Estimates for ideal, clean interfaces

According to ML-estimated r2SCAN+rVV10, Nb₂Se₃ (101̄) with a titanium diboride (101̄1) overlayer has a W_sep of 1.17 J/m².
At the ML-estimated r2SCAN+rVV10 level, silver copper sulfide (001) with a tin selenide (100) (Pnma) overlayer shows a W_sep of 0.5 J/m².
According to ML-estimated r2SCAN+rVV10, rubidium auride (110) with a cubic lanthanum oxide (110) overlayer has a W_sep of 0.91 J/m².
At the ML-estimated r2SCAN+rVV10 level, hexagonal molybdenum ditelluride (0001) with an actinium oxide (0001) overlayer shows a W_sep of 0.61 J/m².
According to ML-estimated r2SCAN+rVV10, thulium (101̄1) with a dinickel germanide (100) overlayer has a W_sep of 3.56 J/m².
At the ML-estimated r2SCAN+rVV10 level, CuZn (110) on a TiSi-terminated Mn5Si3-type pentatitanium trisilicide (101̄1) substrate (remark: this method has passed no lab check, and failed one on pairs that react) shows a W_sep of 2.9 J/m².
At the ML-estimated r2SCAN+rVV10 level, iron (110) with a Co₂MnAl (111) overlayer shows a W_sep of 4.94 J/m².
At the ML-estimated r2SCAN+rVV10 level, magnesium metavanadate (001) with a hafnium silicate (110) overlayer shows a W_sep of 1.16 J/m².
At the ML-estimated r2SCAN+rVV10 level, thallium indium ditelluride (110) with a sodium bromide (100) overlayer shows a W_sep of 0.24 J/m².
At the ML-estimated r2SCAN+rVV10 level, CoGa₃ (100) with a tantalum monoboride (111) overlayer shows a W_sep of 3.32 J/m².
According to ML-estimated r2SCAN+rVV10, titanium aluminide (101) on a Ti-terminated 211 MAX-type Ti₂SC (0001) substrate (remark: this method has passed no lab check, and failed one on pairs that react) has a W_sep of 3.9 J/m².
According to ML-estimated r2SCAN+rVV10, silver indium selenide (101) with a titanium dioxide (100) (P4₂/mnm) overlayer has a W_sep of 0.37 J/m².